Predictions of a model fitted to DFT for known or invented materials (not first-principles results):

an ML model of a learned potential run on As₃₇Ge₁₄Se₃₄Te₁₅ glass finished: density = 4.5 g/cm³
ML-r²SCAN+rVV10 run on K₂ThCl₆(011) slab (Pbcn), from the bulk band edges finished: ionization energy = 7.4 eV
ML-r²SCAN on a learned potential's paths run on CaTe₂O₅ (P4₂/nbc), calcium diffusion via vacancies, ion charge: 2, path: the easiest finished: migration barrier = 1.6 eV
ML-r²SCAN run on La₂MgGe₂ (P4/mbm) finished: phonon-limited resistivity at 300 K = 66 μΩ cm
ML-r²SCAN run on Sr₄Al₃Si₂₀(110) slab (Pm-3n) finished: work function = 3.8 eV
ML-r²SCAN+rVV10 with HSE06 band edges run on NiAl(110) in contact with monoclinic tungsten trioxide-structured WO₃(−101) finished: electron barrier = -0.1 eV
ML-r²SCAN+rVV10 run on GeSeO₄ (Cc) finished: mean electron mass = 1.0 m_e
ML-r²SCAN+rVV10 with HSE06 band edges run on Fd-3m Ca2Ta2O7(110) on Pnma LaGaO3(100) finished: valence offset (film less substrate) = 1.6 eV
ML-HSE06 run on MgWO₄ (P2/c), aluminum-on-magnesium substitution (remark: further charges may be stable) finished: transition level above valence band (+1/0) = 4.1 eV
ML-r²SCAN run on SrRuRhSb₂ (I-4m2) finished: estimated band gap = 0.0 eV
ML-HSE06 + SOC run on In₀.₈₇₅Al₀.₀₆₂₅Ga₀.₀₆₂₅P/AlAs₁₋ₓSbₓ (x = 0.8125) heterojunction, (001) orientation, at the in-plane lattice constant of InP (remark: this method failed a lab check) finished: hole barrier from the first layer into the second = -0.8 eV
ML-r²SCAN run on RhTaCuGe₂(112) slab (Pmma) finished: adsorption energy of H by r2SCAN = -0.7 eV
ML-r²SCAN with HSE06's shift run on Ge₃₃Te₅₅Se₁₂ glass (remark: a learned potential made the glass; this method failed a lab check) finished: estimated Tauc gap = 0.6 eV
ML-r²SCAN run on K₂PO₃F (I4mm) finished: mean electron mass = 0.5 m_e
ML-r²SCAN run on amorphous W43C27Ti23Ge7 oxide (remark: a learned potential made the glass) finished: static dielectric constant = 10
ML-r²SCAN with HSE06's shift run on Zr₀.₇₃Al₀.₂₇O₁.₀₅₂N₀.₅₄₂ glass (remark: a learned potential made the glass; this method failed a lab check) finished: estimated Tauc gap = 3.5 eV